Rough figures, taken from calculations and perturbed at random.

As for Cl on Se's site next to a vacancy of Se in 2H-WSe2 (P63/mmc), the binding energy Eb for neutral defects (> 0 is attractive) with approximate HSE06 comes out at 1.06 eV.
With approximate HSE06, the binding energy Eb for neutral defects (> 0 is attractive) for the Ag-F pair (Ag_Zn–F_O) in wurtzite ZnO (No. 186) is 2.04 eV.
The approximate HSE06 result for the binding energy Eb for neutral defects (> 0 is attractive) of La on Hf's site next to P on Si's site in HfSiO4 (I41/amd) is about 7.0 eV.
With exchange and correlation described by approximate HSE06, the binding energy Eb for neutral defects (> 0 is attractive) for the N-Y pair (N_O–Y_Hf) in monoclinic HfO2 is about 1.5 eV.
In this work, the binding energy Eb for neutral defects (> 0 is attractive) for the In-Sr pair (In_Hf–Sr_Hf) in m-HfO2 (remark: the host may rearrange around In_Hf–Sr_Hf(0); the host may rearrange around Sr_Hf(0)) at the approximate HSE06 level is 0.80 eV.
